Predictions of a model fitted to DFT for materials that may not exist (not simulated directly):

According to ML-DFT (r2SCAN), Hf₃GaN (space group P4mm) has an elastic stiffness constant C33 of 263 GPa.
At the ML-DFT (r2SCAN) level, La₃RuIn₃Sn₂ (space group P-6m2) shows a cohesion energy of 4.2 eV per atom.
At the ML-DFT (r2SCAN) level, LaGaSnGe (space group Pmmm) shows a resistivity–mean free path product along the best axis of 11 ×10⁻¹⁶ Ω m².
According to ML-r²SCAN+U, CuMg₃₀MnO₃₂ (space group P4/mmm) has an atomic volume of 9.3 Å^3/atom.
According to ML-DFT (r2SCAN), Mo₂Zn₂Al (space group Cmmm) has a maximum plasma frequency of 5.2 eV.
According to ML-DFT (r2SCAN), BaRuP₃ (space group Cmcm) has a ρλ along the worst axis of 68 ×10⁻¹⁶ Ω m².
At the ML-DFT (r2SCAN) level, Ti₅VC₆ (space group C2/m) shows a K/G of 1.3.
According to ML-DFT (r2SCAN), Ge6RhPd5 (space group P1) has a resistivity–mean free path product along the best axis of 16 ×10⁻¹⁶ Ω m².